Predictions of a model fitted to DFT for known or invented materials (not simulated directly).

We ran ML-DFT (r2SCAN) on Zn2Zr7O16 in R-3 and found that its average linear thermal expansivity at T = 300 K is 8.1 10⁻⁶/K.
We ran ML-DFT (r2SCAN) on Ti2O2Au in P4/mbm and found that its free-carrier plasma frequency is 3.65 eV.
When SrZn2O3 in Immm is calculated with ML-GW (G0W0@r2SCAN), the estimated band gap Eg is 3.40 eV.
We ran ML-r2SCAN+rVV10 on amorphous Hf0.58Ti0.18Al0.16Zr0.08Ox (remark: a learned potential made the glass) and found that its Young's modulus of elasticity is 146 GPa.
We ran ML-DFT (PBEsol) on ScCoC2 in Cmcm and found that its bulk resistivity at room temperature is 24.0 micro-ohm cm.
We ran ML-r2SCAN+rVV10 on K6Np2SnBi3Te12 in C2/m and found that its average electron effective mass is 5.7 m_e.
When the Rb2Te2S (201) surface in Pnma is calculated with ML-DFT (r2SCAN), the surface formation energy is 0.19 J/m².
When TaIr3(110) on monoclinic Ga2O3(100), lattice match 2 is calculated with ML-r2SCAN+rVV10 with HSE06 band edges (remark: this method failed a lab check), the ΦBn is 0.33 eV.
When La2AuSbSe5 in Pnma is calculated with ML-r2SCAN+rVV10, the ε(0) is 39.2.
When Zn4MgHgAs4 in P21 is calculated with ML-DFT (r2SCAN), the G-modulus is 31.7 GPa.
When Cu2In3Al in R3m is calculated with ML-DFT (r2SCAN), the free-carrier plasma frequency is 7.83 eV.
When Li4Y4Mg3ZnP8 in R-3 is calculated with ML-DFT (r2SCAN), the G-modulus is 51 GPa.